Surrogate-model predictions

Crystal	Theory	Remark	Work of separation [J m⁻²]
Cd(0001) on WSi2(110) (molybdenum disilicide structure)	ML-r2SCAN+rVV10	this method has passed no lab check, and failed one on pairs that react	1.54
cubic ZrC(100) on top of face-centered cubic Pt(111)	ML-r2SCAN+rVV10	-	3.56
Cmcm ZrSi2(010) on Pm-3n Nb3Au(100)	ML-r2SCAN+rVV10	-	4.89
OsB$_{2}$(110) with an Au(111) overlayer	ML-r2SCAN+rVV10	this method has passed no lab check, and failed one on pairs that react	2.42
P63/mmc Be(0001) on Fd-3m MgAl2O4(100)	ML-r2SCAN+rVV10	this method failed a lab check: work of separation	1.45
WB(112) with a K(110) overlayer	ML-r2SCAN+rVV10	this method has passed no lab check, and failed one on pairs that react	1.22
cubic V$_{3}$Sb(111) on top of inverse perovskite Ti$_{3}$InN(111)	ML-r2SCAN+rVV10	-	3.59
hexagonal Sr(10$\bar{1}$1) on top of body-centered cubic Li(110)	ML-r2SCAN+rVV10	-	0.81
hexagonal Nb$_{3}$S$_{4}$(10$\bar{1}$0) on top of L21 Co$_{2}$MnGe(110)	ML-r2SCAN+rVV10	-	1.94
Fm-3m Au(110) on Fm-3m Li2S(110)	ML-r2SCAN+rVV10	this method failed a lab check: work of separation	1.06
face-centered cubic Pt(111) on top of cubic Cu$_{3}$Au(110)	ML-r2SCAN+rVV10	-	3.54
trigonal Sc$_{2}$C(01$\bar{1}$1) on top of tetragonal ThOS(001)	ML-r2SCAN+rVV10	this method failed a lab check: work of separation	1.21
tetragonal CoPt(001) on top of tetragonal Mn$_{2}$Au(001)	ML-r2SCAN+rVV10	-	4.38
cubic ScAl$_{3}$(100) on top of TiSi$_{2}$(010) (Fddd)	ML-r2SCAN+rVV10	-	2.46
P21/c Ca3WO6(001) on C2/m Al2O3(100)	ML-r2SCAN+rVV10	-	1.45
PbWO$_{4}$(101) with a K(110) overlayer	ML-r2SCAN+rVV10	this method failed a lab check: a work of adhesion's change between two substrates	0.76